{"formula": "Au(Sn) alloy at 700 K", "xc": "ML-DFT-r2SCAN", "free energy of segregation to grain boundaries [eV]": -0.32}
{"formula": "Cu(Sn) alloy at 700 K", "xc": "ML-DFT-r2SCAN", "free energy of segregation to grain boundaries [eV]": -0.61}